Surrogate-model predictions for possibly hypothetical materials (not simulated directly):

ML-r2SCAN+rVV10 with HSE06 band edges run on GeS(100)/Bi2Te3(0001) heterointerface finished: valence band offset E_v(film) − E_v(substrate) = 0.30 eV
ML-r2SCAN+rVV10 with HSE06 band edges run on NaF(100)/Ge(111) heterointerface finished: valence band offset E_v(film) − E_v(substrate) = -5.21 eV
ML-r2SCAN+rVV10 with HSE06 band edges run on GeSe(100)/Sb2Te3(0001) heterointerface finished: valence band offset E_v(film) − E_v(substrate) = -0.08 eV
ML-r2SCAN+rVV10 with HSE06 band edges run on Na2Se(111)/Sr2Ta2O7(010) heterointerface finished: valence band offset E_v(film) − E_v(substrate) = 2.46 eV
ML-r2SCAN+rVV10 with HSE06 band edges run on Sr2NI(0001)/c-BN(110) heterointerface finished: valence band offset E_v(film) − E_v(substrate) = 1.56 eV
ML-r2SCAN+rVV10 with HSE06 band edges run on CaS(100)/Ba2ZnN2(001) heterointerface finished: valence band offset E_v(film) − E_v(substrate) = -0.95 eV
ML-r2SCAN+rVV10 with HSE06 band edges run on InSe(0001) [P6_3/mmc]/cubic LaAlO3(100) heterointerface finished: valence band offset E_v(film) − E_v(substrate) = 0.88 eV
ML-r2SCAN+rVV10 with HSE06 band edges run on InSbS3(001)/Gd2Ti2O7(100) heterointerface (remark: 4f levels left out) finished: valence band offset E_v(film) − E_v(substrate) = 1.72 eV
ML-r2SCAN+rVV10 with HSE06 band edges run on LuNbO4(010)/SrF2(111) heterointerface, lattice match 3 finished: valence band offset E_v(film) − E_v(substrate) = 1.92 eV
ML-r2SCAN+rVV10 with HSE06 band edges run on SrBi2O4(100)/BaF2(111) heterointerface finished: valence band offset E_v(film) − E_v(substrate) = 3.53 eV
ML-r2SCAN+rVV10 with HSE06 band edges run on AlAs(100)/CdTe(110) heterointerface finished: valence band offset E_v(film) − E_v(substrate) = -0.12 eV
ML-r2SCAN+rVV10 with HSE06 band edges run on NiBr2(0001)/PtF4(010) heterointerface finished: valence band offset E_v(film) − E_v(substrate) = 1.65 eV
ML-r2SCAN+rVV10 with HSE06 band edges run on Rb2O(100)/InSe(0001) [P6_3/mmc] heterointerface finished: valence band offset E_v(film) − E_v(substrate) = 0.63 eV
ML-r2SCAN+rVV10 with HSE06 band edges run on KF(100)/BaNiO3(10-10) heterointerface finished: valence band offset E_v(film) − E_v(substrate) = -2.31 eV
ML-r2SCAN+rVV10 with HSE06 band edges run on SrF2(110)/Si(110) heterointerface, lattice match 3 finished: valence band offset E_v(film) − E_v(substrate) = -5.94 eV
ML-r2SCAN+rVV10 with HSE06 band edges run on Na2Se(111)/hexagonal BN(0001) heterointerface finished: valence band offset E_v(film) − E_v(substrate) = 2.36 eV
ML-r2SCAN+rVV10 with HSE06 band edges run on Fm-3m NaCl(100) on P-3m1 TiS2(0001) finished: valence band offset E_v(film) − E_v(substrate) = -1.46 eV
ML-r2SCAN+rVV10 with HSE06 band edges run on P2O5(100)/SrAgP(10-10) heterointerface finished: valence band offset E_v(film) − E_v(substrate) = -7.04 eV
ML-r2SCAN+rVV10 with HSE06 band edges run on SnSe(100) [Pnma]/YNiSb(100) heterointerface finished: valence band offset E_v(film) − E_v(substrate) = -0.82 eV
ML-r2SCAN+rVV10 with HSE06 band edges run on GaAsO4(0001)/HfS3(001) heterointerface finished: valence band offset E_v(film) − E_v(substrate) = -1.65 eV
ML-r2SCAN+rVV10 with HSE06 band edges run on RbTmO2(0001)/Cu2MgSiSe4(010) heterointerface (remark: 4f levels left out) finished: valence band offset E_v(film) − E_v(substrate) = 1.45 eV
ML-r2SCAN+rVV10 with HSE06 band edges run on Fm-3m SrF2(111) on Pnma CsPbBr3(010) finished: valence band offset E_v(film) − E_v(substrate) = -4.23 eV
ML-r2SCAN+rVV10 with HSE06 band edges run on Na2HgO2(110)/RuS2(100) heterointerface finished: valence band offset E_v(film) − E_v(substrate) = -0.95 eV
ML-r2SCAN+rVV10 with HSE06 band edges run on TlCl(110)/HfO2(001) [Pbca] heterointerface, lattice match 2 finished: valence band offset E_v(film) − E_v(substrate) = 1.72 eV
ML-r2SCAN+rVV10 with HSE06 band edges run on SrZn2P2(10-11)/tetragonal GeO2(100) heterointerface finished: valence band offset E_v(film) − E_v(substrate) = 4.04 eV
ML-r2SCAN+rVV10 with HSE06 band edges run on Cu2ZnGeTe4(001)/RbF(100) heterointerface finished: valence band offset E_v(film) − E_v(substrate) = 4.15 eV
ML-r2SCAN+rVV10 with HSE06 band edges run on CaCl2(110)/GeSe(001) heterointerface finished: valence band offset E_v(film) − E_v(substrate) = -3.42 eV
ML-r2SCAN+rVV10 with HSE06 band edges run on cubic CdSe(110)/Cs2ZrCl6(110) heterointerface, lattice match 2 finished: valence band offset E_v(film) − E_v(substrate) = 2.37 eV
ML-r2SCAN+rVV10 with HSE06 band edges run on CsCl(110)/NdGaO3(001) heterointerface (remark: 4f levels left out) finished: valence band offset E_v(film) − E_v(substrate) = -0.73 eV
ML-r2SCAN+rVV10 with HSE06 band edges run on KH(100)/ZnO(10-10) heterointerface finished: valence band offset E_v(film) − E_v(substrate) = -0.46 eV
ML-r2SCAN+rVV10 with HSE06 band edges run on SnF4(001)/CaS(100) heterointerface, lattice match 2 finished: valence band offset E_v(film) − E_v(substrate) = -5.21 eV
ML-r2SCAN+rVV10 with HSE06 band edges run on C2/m As2Te3(001) on Fd-3m Ge(111) finished: valence band offset E_v(film) − E_v(substrate) = -0.32 eV